Machine-learning estimates, not calculations

Compound; Space group; System; Functional; Remark; Result
silicon; -; substitutional P on the Si site paired with one Ni atom in an interstitial position at nearest-neighbour distance; ML-predicted HSE06; -; reaction energy gain for P_Si(+1) + Ni_i(0) → P_Si–Ni_i(+1) -0.08 eV
α-quartz SiO2; P3221; V_Si-Cu_i pair; ML-HSE06; shallow levels aren't counted; +1/0 level relative to the VBM 2.57 eV